Estimated by a model fitted to DFT

{"compound": "PbFCl-type LaSF (101) on a cubic IrP₃ (100) substrate", "method": "ML-predicted r2SCAN+rVV10", "work of separation [J/m²]": 1.23}
{"compound": "hexagonal AlN (101̄0) on an orthorhombic LaLuO₃ (111) substrate", "method": "ML-predicted r2SCAN+rVV10", "work of separation [J/m²]": 1.96}
{"compound": "Fm-3m CeO2(111) on F-43m AlAs(111)A", "method": "ML-predicted r2SCAN+rVV10", "work of separation [J/m²]": 2.24}
{"compound": "cubic Laves phase MgCu₂ (100) on a hexagonal MoSe₂ (0001) substrate", "method": "ML-predicted r2SCAN+rVV10", "remark": "this method failed a lab check: work of separation", "work of separation [J/m²]": 0.93}
{"compound": "body-centered cubic Na (110) on a trigonal CaSb₂O₆ (101̄1) substrate", "method": "ML-predicted r2SCAN+rVV10", "remark": "this method failed a lab check: work of separation", "work of separation [J/m²]": 2.09}
{"compound": "Pm-3m HfIr3(111) on P63/mmc SrIn2P2(0001)", "method": "ML-predicted r2SCAN+rVV10", "remark": "this method failed a lab check: work of separation", "work of separation [J/m²]": 2.7}
{"compound": "Ima2 Ba2In2O5(100) on Fm-3m CoO(100)", "method": "ML-predicted r2SCAN+rVV10", "work of separation [J/m²]": 1.22}
{"compound": "trigonal Ti₆O (101̄0) on an orthorhombic Si₂N₂O (110) substrate", "method": "ML-predicted r2SCAN+rVV10", "remark": "this method failed a lab check: work of separation", "work of separation [J/m²]": 3.69}
{"compound": "B2 ThTe (111) on a tetragonal MnAl (001) substrate", "method": "ML-predicted r2SCAN+rVV10", "work of separation [J/m²]": 2.57}
{"compound": "hexagonal Ru₇B₃ (112̄0) on an orthorhombic LiC (101) substrate", "method": "ML-predicted r2SCAN+rVV10", "remark": "this method failed a lab check: work of separation", "work of separation [J/m²]": 2.06}
{"compound": "V(110) on NiGe(210) (MnP structure)", "method": "ML-predicted r2SCAN+rVV10", "remark": "this method has passed no lab check, and failed one on pairs that react", "work of separation [J/m²]": 3.84}
{"compound": "hexagonal YCu₅ (0001) on a CsCl-type PrMg (111) substrate", "method": "ML-predicted r2SCAN+rVV10", "work of separation [J/m²]": 2.5}
{"compound": "hexagonal SrAg₅ (112̄1) on an orthorhombic LaRhO₃ (110) substrate", "method": "ML-predicted r2SCAN+rVV10", "remark": "this method failed a lab check: work of separation", "work of separation [J/m²]": 1.98}
{"compound": "Im-3m Nb(100) on F-43m BeS(110)", "method": "ML-predicted r2SCAN+rVV10", "remark": "this method failed a lab check: work of separation", "work of separation [J/m²]": 1.7}
{"compound": "rhombohedral PdCoO₂ (0001) on a cubic ZnS (111)A substrate", "method": "ML-predicted r2SCAN+rVV10", "remark": "this method failed a lab check: work of separation", "work of separation [J/m²]": 2.18}
{"compound": "zircon-type YPO₄ (100)/Ru (0001) interface", "method": "ML-predicted r2SCAN+rVV10", "remark": "this method failed a lab check: a work of adhesion's change between two substrates", "work of separation [J/m²]": 0.94}
{"compound": "cubic YbHg (111) on a β-Li₃Sb (110) substrate", "method": "ML-predicted r2SCAN+rVV10", "remark": "this method failed a lab check: work of separation", "work of separation [J/m²]": 1.23}
{"compound": "P6/mmm NdGa2(0001) on I4/mmm TiGa3(001)", "method": "ML-predicted r2SCAN+rVV10", "work of separation [J/m²]": 2.63}
{"compound": "tetragonal YSi₂ (001) on a cubic MgAl₂O₄ (100) substrate", "method": "ML-predicted r2SCAN+rVV10", "remark": "this method failed a lab check: work of separation", "work of separation [J/m²]": 1.73}
{"compound": "L12 NbRh₃ (111) on a rhombohedral La₄Ti₃O₁₂ (011̄2) substrate", "method": "ML-predicted r2SCAN+rVV10", "remark": "this method failed a lab check: work of separation", "work of separation [J/m²]": 1.96}
{"compound": "hexagonal Mg (101̄0) on a cubic TiIr₃ (111) substrate", "method": "ML-predicted r2SCAN+rVV10", "work of separation [J/m²]": 3.1}
{"compound": "Cmc21 ZrGeTe4(010) on Pnma NdRhO3(100)", "method": "ML-predicted r2SCAN+rVV10", "work of separation [J/m²]": 0.65}
{"compound": "hexagonal VB₂ (101̄2) on a triclinic Nb₂Se₉ (001) substrate", "method": "ML-predicted r2SCAN+rVV10", "remark": "this method failed a lab check: work of separation", "work of separation [J/m²]": 2.09}
{"compound": "I4/mcm W2B(101) on Pnma MoGe2(100)", "method": "ML-predicted r2SCAN+rVV10", "work of separation [J/m²]": 4.05}